Estimates from a network trained on simulations for possibly hypothetical materials.

| Crystal | Symmetry | Method | Remark | Result |
|---|---|---|---|---|
| Yb2OS2 | #14 | ML-r²SCAN | - | formation energy from the elements -2.56 eV/atom |
| Al0.125Ga0.875As0.5625Sb0.4375/GaSb on InP(110) | - | ML-HSE06 with spin–orbit coupling | this method failed a lab check | valence band offset (Al0.125Ga0.875As0.5625Sb0.4375 relative to GaSb) -0.58 eV |
| ZrIr3 on a cadmium telluride (110) substrate | - | ML-r²SCAN | - | energy per unit interface area 1.02 J/m² |
| indium (101)–anti-anatase-type dimolybdenum nitride (100) interface | - | ML-r²SCAN+rVV10 | this method failed a lab check | W_sep 2.11 J/m² |